Crystal  Space group  Functional  C11 [GPa]
PdZn8  I4/mmm  ML-DFT-r2SCAN  154
BaLaAl  I4mm  ML-DFT-r2SCAN  44
MgZn3Cu8Ge4S16  Cm  ML-DFT-r2SCAN  125
SnPtTb  P-62m, No. 189  ML-DFT-r2SCAN  197
AuRuNi4Si2  P-6m2, No. 187  ML-DFT-r2SCAN  343
C4Li7CdN3O6Se  P-1, No. 2  ML-r²SCAN+rVV10  80
GaFeMnB2  Amm2, No. 38  ML-DFT-r2SCAN  365
TiAg2Cs2Te4  C222, No. 21  ML-r²SCAN+rVV10  42
UZr7Si16Te8  Immm, No. 71  ML-DFT-r2SCAN  175
ErPtSn  P-62m  ML-DFT-r2SCAN  203
RuPaNiSe4  P4mm, No. 99  ML-DFT-r2SCAN  139
B2H3Sc3O9  P6_3/m, No. 176  ML-DFT-r2SCAN  180